# Estimates from a network trained on simulations for possibly hypothetical materials (not calculations)

With ML-r²SCAN, we obtain for a-Co53Ga28Zr19 (remark: a learned potential made the glass) a density (d) of 8.09 g cm⁻³. With ML-r²SCAN, we obtain for the (01-18) surface of YHf3N4 (R-3m, #166) a workfunction of 1.87 eV. With ML-r²SCAN, we obtain for NdFe6Ga6 (Immm, #71) a plasma frequency of 3.12 eV. With ML-r²SCAN, we obtain for CaLa4ThO8(NO3)2 (P-1) an estimated bandgap of 2.20 eV. With ML-r²SCAN+rVV10 with HSE06 band edges, we obtain for lithium oxide (111) [Fm-3m] grown on rubidium iodate (11-20) [R3m] a valence band offset ΔE_v (positive if lower in RbIO3) of 1.49 eV. With ML-r²SCAN, we obtain for amorphous Si91Sc9 oxynitride with 33% N (remark: a learned potential made the glass) a formation energy of -2.26 eV atom⁻¹. Calculations on the junction between GaSb0.6875P0.3125 and In0.1875Ga0.8125As0.25P0.75 (substrate: InP(001)) with ML-HSE06 + SOC (remark: this method failed a lab check) yield a conduction band offset ΔE_c (positive if lower in GaP0.3125Sb0.6875) of -0.24 eV. Calculations on a film of lanthanum(111) on Sr-terminated orthorhombic perovskite-structured strontium stannate (010) with ML-r²SCAN+rVV10 (remark: this method failed a lab check) yield an ideal work of separation of 1.57 J/m². With ML-r²SCAN+rVV10, we obtain for melt-quenched amorphous Ta2O5-MgO (molar ratio 39.9:60.1) (remark: a learned potential made the glass) a formation energy of -3.04 eV atom⁻¹. With ML-r²SCAN, we obtain for Y2Zr4Mn2Cu4BiRu3 (P-62m) a plasma frequency of 2.23 eV. Calculations on the (001) surface of W2Mg (P42/mnm, #136) with ML-r²SCAN yield a workfunction of 3.63 eV. With ML-r²SCAN, we obtain for PrTaO4 (P21/c, #14) a m_e* of 1.25 m_e. Calculations on Re9Sn (C2/m, #12) with ML-r²SCAN yield a K_0 of 317 GPa. Calculations on the (112) surface of Sc3AsTe2 (C2/c, #15) with ML-r²SCAN+rVV10 yield a surface energy of 0.68 J/m². With an ML model of a dielectric-dependent hybrid + SOC, we obtain for the junction between β-Al1.25In0.5Ga0.25O3 and β-Ga1.75In0.25O3 (substrate: β-Al0.5Ga1.5O3(010)) (remark: this method failed a lab check) a valence band offset ΔE_v (positive if lower in β-In0.25Ga1.75O3) of -0.09 eV. With ML-r²SCAN, we obtain for the (10-1) surface of Ba2InAsO (P21/m, #11) an ionization potential (IP) of 2.92 eV. With ML-r²SCAN, we obtain for melt-quenched amorphous Ga2O3/In2O3-doped SnO2 (11.3 mol% Ga2O3 and 1.7 mol% In2O3) (remark: a learned potential made the glass) a static relative permittivity of 14.2. Calculations on AgPtHgSiSe4 (I-4, #82) with ML-HSE06+D3 yield an estimated bandgap of 0.00 eV. Calculations on the (10-12) surface of La6GeTe5 (P-3m1) with ML-r²SCAN yield a surface energy of 0.54 J/m². With ML-r²SCAN, we obtain for Sn3Ru on top of amorphous hafnium oxide (remark: a learned potential made the glass; this method failed a lab check) an effective work function of 4.25 eV. Calculations on melt-quenched amorphous HfO2-Sc2O3-Y2O3 (molar ratio 72.6:21.7:5.7) with ML-r²SCAN+rVV10 (remark: a learned potential made the glass) yield a density (d) of 7.42 g cm⁻³. Calculations on CuZnHfO4 (P4/nmm) with ML-r²SCAN+U yield an estimated bandgap of 1.17 eV. Calculations on a PdGa contact on aluminum phosphide (001) with ML-r²SCAN yield an interface energy per unit area of 1.07 J/m². Calculations on a Sc3CoC4 contact on silicon(111), with Er segregated at the interface with ML-r²SCAN yield an interface energy per unit area of -0.05 J/m². Calculations on the point defect Te(Ge) in GeSe2 (Fdd2, #43) with ML-r²SCAN+rVV10 with HSE06 band edges (remark: further charges may be stable) yield an acceptor level (-/0) above E_v of 1.83 eV. With ML-r²SCAN, we obtain for LaSb7O19 (P-6c2) an isotopically pure average lattice thermal conductivity at room temperature (r2SCAN, BTE) of 7.7 W/mK. Calculations on TiMn3PN3O14 (P4/mmm, #123) with ML-r²SCAN yield an effective mass of holes of 3.14 m_e. Calculations on the (105) surface of Sc2SeN (I41/amd, #141) with ML-r²SCAN yield a workfunction of 2.75 eV. Calculations on the (10-10) surface of ZnCo6B4P (P63/m, #176) with ML-r²SCAN+rVV10 yield a workfunction of 4.95 eV. Calculations on melt-quenched amorphous Al2O3-Ta2O5-SiO2 (molar ratio 58.7:24.8:16.5) with ML-HSE06 (remark: a learned potential made the glass) yield an estimated band gap including tail states of 5.04 eV. With ML-r²SCAN+rVV10, we obtain for titanium dioxide (100) [P42/mnm]/iron diselenide (010) [Pnnm] (remark: this method failed a lab check) an ideal work of separation of 0.57 J/m². With ML-r²SCAN+rVV10 with HSE06 band edges, we obtain for a film of vanadium(110) on ilmenite-structured zinc metatitanate (0001) a Φ_Bn of 0.71 eV.